At the ML-r2SCAN meta-GGA level, ordered Cd0.25Mg0.75O in Pmmm shows a binding energy of the electron polaron of 123 meV.

At the ML-r2SCAN meta-GGA level, Sr2Y2O5 in C2/m shows a binding energy of the electron polaron of 165 meV.

At the ML-r2SCAN meta-GGA level, Mg2YNbO6 in P21/c shows a binding energy of the electron polaron of 316 meV.

According to ML-r2SCAN meta-GGA, YSbO3 in P21/c has a binding energy of the electron polaron of 169 meV.

At the ML-r2SCAN meta-GGA level, K2AgAlCl6 in Fm-3m shows a binding energy of the electron polaron of 88 meV.

According to ML-r2SCAN meta-GGA, Mg6Cd6Sb2As3P3 in P1 has a binding energy of the electron polaron of 7 meV.

According to ML-r2SCAN meta-GGA, MgBeO2 in I-42d has a binding energy of the electron polaron of 162 meV.

At the ML-r2SCAN+rVV10 and r2SCAN level, BaLaCuTe3 in Pnma shows a binding energy of the electron polaron of 24 meV.

According to ML-r2SCAN meta-GGA, RaLa2Sc2O7 in P42/mnm has a binding energy of the electron polaron of 194 meV.

At the ML-r2SCAN meta-GGA level, Ag2Se5 in Pnma shows a binding energy of the electron polaron of 7 meV.

At the ML-r2SCAN meta-GGA level, PbGe2O4 in Ama2 shows a binding energy of the electron polaron of 133 meV.

According to ML-r2SCAN meta-GGA, Cu3NbTe2Se2 in P-4 has a binding energy of the electron polaron of 1 meV.

At the ML-r2SCAN meta-GGA level, Mg2RuF6 in P42/mnm shows a binding energy of the electron polaron of 299 meV.

At the ML-r2SCAN meta-GGA level, La2ZrN2S2 in I4/mmm shows a binding energy of the electron polaron of 68 meV.

At the ML-r2SCAN meta-GGA level, ordered Zn0.5Cd0.5O in Cm shows a binding energy of the electron polaron of 28 meV.

According to ML-r2SCAN+rVV10 and r2SCAN, C14H8S4 in P-1 has a binding energy of the electron polaron of 30 meV.